Rough figures, taken from calculations and perturbed at random.

The migration barrier (along [0 0 1]) that approximate DFT-HSE06 assigns to Au migration by the interstitial mechanism in HfO2 (Pca21, polar orthorhombic, charge +3) is 2.2 eV.
Density functional theory with approximate DFT-HSE06 puts the transition level below conduction band (+3/+1) for F replacing N next to Si replacing Ga in GaN at 1.0 eV.
We consider substitutional Bi on the As site at the AlAs/GaAs(001) interface (0.78×10¹⁴/cm²), for which the approximate DFT-r2SCAN segregation energy (from the interior of AlAs) is about -0.4 eV.
Result for the fluorine interstitial defect at the interface formed by Si0.5Ge0.5 on the (001) face of silicon (1.69×10¹⁴/cm²) (remark: the alloy is an ordered stand-in), approximate DFT-r2SCAN level, segregation energy (from the interior of Si): 0.0 eV.
Using approximate r²SCAN with HSE06 band edges, we find that the electron barrier for Lu5Si3 on AlGaN2(000-1) (remark: this method failed its lab check) is 1.54 eV.
The entry for C in place of N at the interface of In0.25Ga0.75N on GaN(0001) (2.85×10¹⁴ per cm²) records the approximate DFT-HSE06 segregation energy (from the interior of In0.25Ga0.75N) as about 0.0 eV.
Method: approximate DFT-r2SCAN; property: top of the highest hop in which the guest moves; structure: migration of the Sc(Zn)–V(Zn) pair in zinc-blende ZnS (F-43m, No. 216, charge state -1); value: about 0.95 eV.
Note that the approximate DFT-r2SCAN migration barrier (within the (0 0 1) plane) for As migration by the interstitial mechanism in WSe2 (P63/mmc, bulk 2H, charge 0, unpaired electrons: 1) is 0.65 eV.
Approximate DFT-HSE06 puts the segregation energy (from the interior of GaAs) for substitutional Fe on the Al or Ga site at the Al0.25Ga0.75As/GaAs(001) heterointerface (1.56×10¹⁴/cm²) at -0.04 eV.
Approximate DFT-HSE06 | Ti migration by the interstitial mechanism in GaN (P63mc, wurtzite, charge +2, unpaired electrons: 2) (remark: If the spin changes on the way, to 0 unpaired electrons, the barrier in r2SCAN could be as low as 1.26 eV; If the spin changes on the way, to 0 unpaired electrons, the barrier in HSE06 could be as low as 1.52 eV) | migration barrier (within the (0 0 1) plane) | about 1.79 eV
